| formula | symmetry | case | functional | remark | result |
|---|---|---|---|---|---|
| Sr2Ni5Ge3 | Ibam | - | ML-r²SCAN | - | lead of parallel spins over the best other order -1 meV per magnetic atom |
| Na2Sr6V6Co4O25 | C2/m | - | ML-r²SCAN | - | magnon bandwidth 56 meV |
| Y2Fe13CuGe7Rh | P6_322 | - | ML-r²SCAN | - | hydrostatic bulk modulus 135 GPa |
| Ba4Ga2Hf2O11 | P4/mmm | - | ML-HSE06 | - | predicted least direct gap 4.27 eV |
| HfIr4Zn2Ga | P4/mmm | - | ML-r²SCAN | - | elastic constant (C44) 121.6 GPa |
| SrPdAgIn | R3m | - | ML-r²SCAN | - | cohesive energy 3.30 eV/atom |
| BaCa2YCuS2O3 | P2_1/m | - | ML-r²SCAN | - | gap slope with pressure 12 meV/GPa |
| Cs2Be3Se4 | Ibam | - | ML-r²SCAN+rVV10 | - | predicted least direct gap 3.32 eV |
| SrSn2GeTe4 | P2/m | - | ML-r²SCAN + spin-orbit coupling | - | conduction spin splitting coefficient α 0.0000 eV Å |
| Sr2Ag4In3 | Cmce | - | ML-r²SCAN | - | colour CIELAB (L*) 87.9 |
| Ce2Co(WO4)2(TeO3)2 | P-1 | - | ML-r²SCAN+U shifted to the HSE06 gap | - | direct absorption at 589 nm 0.0 per μm |
| Hf2Ge2PtAu9 | R3m | - | ML-r²SCAN | - | wavelength (dip in reflectance) 491 nm |
| Nb6C3Al2 | C2/m | - | ML-r²SCAN | probably metallic, and in good metals electrons carry most of the heat | minimum lattice thermal conductivity 1.42 W/(m K) |
| BaHfF6 | P21/c | at 300 K | ML-r²SCAN | - | median free path (heat carriers) 4.9 nm |
| CuNd2Si2 | P4/mbm | - | ML-r²SCAN | 4f moments left out | size of the spin polarisation at Fermi level 6.5 % |
| RuAu2Ca5 | I4/mmm | - | ML-r²SCAN | - | Poisson ratio 0.297 |
| NiIrCuAl | F-43m | - | ML-r²SCAN | - | magnetisation 0.052 T |
| LaScRu2 | Fm-3m | - | ML-r²SCAN | - | rms Fermi velocity 6.09 ×10⁵ m/s |
| ordered Ba0.5Ca0.5As | P-6m2 | - | ML-HSE06 | - | birefringence 0.647 |
| ZnBe2V2O8 | P6_3/mmc | - | ML-r²SCAN | - | predicted gap slope with log volume 0.70 eV |
| HfGeO4(001)/Ce(001) interface | - | - | ML-r²SCAN+rVV10 | - | spacing 1.58 Å |
| Ba4Ca8Ho2Co3Rh2 | R-3m | - | ML-r²SCAN | - | states at Fermi level 0.61 per eV per atom |
| CsSmCaSe3 | P1 | - | ML-r²SCAN+rVV10 | - | vibrational free energy (100 K) 14.3 meV/atom |
| IrCuZn3 | C2/m | - | ML-r²SCAN | - | mean field temperature 129 K |